Au2BaO4 [I41/a] was studied in ML-r2SCAN meta-GGA, where its mean linear CTE at 300 K equals 8.0 ×10⁻⁶ K⁻¹.
Within ML-r2SCAN meta-GGA, Ca3CrO6 [P21/c] is found to have a static k value of 40.0.
Ta2Ni on Si(110), with segregated C was studied in ML-r²SCAN with HSE06 band edges (remark: this method failed a lab check), where its electron injection barrier equals 0.53 eV.
Within ML-r²SCAN, quasi-harmonic to first order, ordered Ba0.5Ca0.5ScOF3 [R3m] is found to have a direction-averaged linear expansion coefficient α_L(300 K) computed with the r2SCAN functional of 16.1 ×10⁻⁶ K⁻¹.
Within ML-r2SCAN meta-GGA, Fe2Nb3ZrGe2 [I-43m] is found to have a Drude plasma energy ħΩ_p of 1.94 eV.
Within ML-r²SCAN with HSE06's shift, melt-quenched amorphous silicon magnesium oxynitride (Si0.95Mg0.05O1.143N0.538) (remark: a learned potential made the glass; this method failed a lab check) is found to have an estimated Tauc gap of 5.46 eV.
Within ML-r²SCAN+rVV10 with HSE06 band edges, single-layer germanium selenide supported on copper(111) (remark: this method failed a lab check) is found to have an electron injection barrier of 0.93 eV.
Within ML-r2SCAN meta-GGA, the (-111) surface of Dy4Sc4PTe10Cl [P1] is found to have a surface energy σ of 0.42 J/m2.